# Surrogate-model predictions for possibly hypothetical materials (not simulated directly)

With ML-r2SCAN meta-GGA, we obtain for LiMgPO4 (Pna21) an electronic dielectric constant of 2.4.
With ML-r2SCAN+rVV10, we obtain for a Hf(0001) coating on rock salt-structured BaO(110) (remark: this method failed a lab check) a work of separation of 1.9 J/m².
With ML-r2SCAN meta-GGA, we obtain for Cl4Si (#84) (at 300 K) a lattice thermal conductivity without isotope scattering of 0.7 W/m-K.
Calculations on P4/mmm Ba2Nb5O9(001) on Fm-3m Cu(100), fit 3 with ML-r2SCAN+rVV10 (remark: this method failed a lab check) yield a work of separation of 1.4 J/m².
With ML-r2SCAN meta-GGA, we obtain for CsPaUO6 (Imma) (remark: without LO-TO splitting) a maximum zone-center phonon frequency (no LO-TO splitting) of 802 cm-1.
With ML-r2SCAN meta-GGA, we obtain for Cd4CuO30Sr10W5 (#12) an effective mass of electrons of 7 m0.
With ML-r2SCAN meta-GGA, we obtain for a TaV electrode on amorphous ZrO2 (remark: a learned potential made the glass; this method failed a lab check) an effective work function of 3.9 eV.
Calculations on the junction between Zn0.375Hg0.625S and In0.125Ga0.875As0.75Sb0.25 on a (110) Ge substrate with ML-HSE06 with spin–orbit coupling (remark: this method failed a lab check) yield a barrier height for holes going from the first layer to the second layer of -1.2 eV.
With ML-r2SCAN meta-GGA, we obtain for BiHf2S (#194) a free-carrier plasma frequency of 4.0 eV.
With ML-r2SCAN+rVV10, we obtain for monolayer Sb2Te3 on NiAl(110) an unrelaxed work of separation W_sep of 1.0 J/m².
With ML-r2SCAN meta-GGA, we obtain for a (100)-oriented surface of AgAsO2 (#4) a VBM depth below vacuum of 5.6 eV.
With ML-r2SCAN with HSE06's shift, we obtain for Nb10W9.1Ti6.4Al3.8O70.7 glass (remark: a learned potential made the glass; this method failed a lab check) an estimated Tauc optical gap of 4.1 eV.
With ML-r2SCAN+U, we obtain for Mg4Mn3N5O4Ti3 (#166) a free-carrier plasma frequency of 1.8 eV.
With ML-r2SCAN meta-GGA, we obtain for Hf4O (P2/m) a bulk modulus K of 145 GPa.
Calculations on neutral V_Te in BaRa6Se2Sr2Te8 (#1) (Te-rich) with ML-r2SCAN+rVV10 yield a ΔE_f of 1.6 eV.
With ML-r2SCAN meta-GGA, we obtain for Ta17.3P9.1W2O71.7 glass (remark: a learned potential made the glass) a static dielectric constant of 13.
Calculations on InLa2NY (#123) with ML-r2SCAN+rVV10 yield a free-carrier plasma frequency of 3.1 eV.
With ML-r2SCAN meta-GGA, we obtain for Mg4Se3Si3Te13Y6 (#14) (remark: without LO-TO splitting) a maximum zone-center phonon frequency (no LO-TO splitting) of 389 cm-1.
With ML-r2SCAN meta-GGA, we obtain for Cu3Sb3SnTi4 (#63) a free-carrier plasma frequency of 1.9 eV.
Calculations on amorphous Al68Ba27N5 oxynitride with 83% N with ML-r2SCAN meta-GGA (remark: a learned potential made the glass) yield a static dielectric constant of 12.
With ML-r2SCAN meta-GGA, we obtain for Ra3CdGe2O8 (P-3m1) a hole effective mass m_p* of 4 m0.
With ML-r2SCAN meta-GGA, we obtain for Cl5H4Na (#88) a ΔE_f of -0.9 eV atom⁻¹.
With ML-r2SCAN+rVV10, we obtain for rhombohedral NaNO3(10-11) grown on tetragonal SnO(001) (remark: this method failed a lab check) a work of separation of 0.2 J/m².
With ML-r2SCAN meta-GGA, we obtain for a (101)-oriented surface of Au8Bi2CuSr2Ti2 (#44) a H adsorption energy (r2SCAN) of -0.4 eV.